Machine-learning estimates, not calculations

With surrogate r²SCAN+rVV10, we obtain for an orthorhombic BiInO3(100)/double perovskite Ca3WO6(10-1) junction a work per unit area to separate the interface into two free surfaces of 2.09 J/m^2.
With surrogate r²SCAN+rVV10, we obtain for a tetragonal AgAlSe2(101)/cubic RuTe2(110) junction a work per unit area to separate the interface into two free surfaces of 0.7 J/m^2.
With surrogate r²SCAN+rVV10, we obtain for a hexagonal LaGa2(0001)/cubic TiRu(111) junction a work per unit area to separate the interface into two free surfaces of 4.41 J/m^2.
Calculations on a cubic Ti2C(111)/cubic CaTe(100) junction with surrogate r²SCAN+rVV10 (remark: this method failed a lab check: work of separation) yield a work per unit area to separate the interface into two free surfaces of 1.53 J/m^2.